Neural-network predictions for known or invented materials (not calculations):

Calculations on glassy 29.4Y2O3–22.2Ta2O5–41.3SiO2–7.1Al2O3 (mol%) with ML-r²SCAN (remark: a learned potential made the glass) yield a predicted band gap Eg including band-tail states of 4.1 eV.
Calculations on Ti3Br4Cl2F3 [No. 71] with ML-r²SCAN+U+rVV10 yield a heat of formation of -2.3 eV/atom.
Calculations on glassy Si0.45B0.25Al0.23Zr0.07O0.755N0.67 with ML-r²SCAN+rVV10 (remark: a learned potential made the glass) yield a mass density of 2.9 g/cc.
Calculations on interstitial H in Bi2P4O13 [C2/c] with ML-HSE (remark: further charges may be stable) yield a trap level Et − Ev (1+/0) of 4.2 eV.
Calculations on the cesium magnesium iodide CsMgI3 [No. 194] (at a temperature of 300 K) with ML-r²SCAN+rVV10 yield a lattice thermal conductivity κ_pure of isotopically pure material of 0.6 W m⁻¹ K⁻¹.
With ML-r²SCAN+rVV10, we obtain for the NaNbCl6 bilayer (remark: this method failed a lab check) a work of separation W_sep of 0.22 J m-2.
With ML-r²SCAN with HSE06 band edges, we obtain for a TiRu/O-terminated diamond(110) Schottky contact (remark: this method failed a lab check) an electron barrier height of 3.5 eV.
With ML-r²SCAN, we obtain for Zr2Ga on InGaP2(001) an interfacial energy σ of -0.7 J m-2.